Estimates for ideal, clean interfaces

| Compound | Functional | Work of separation W_sep [J m⁻²] |
|---|---|---|
| bcc V(110)/hexagonal BaAg5(11-21) stack | ML-predicted r²SCAN+rVV10 | 2.5 |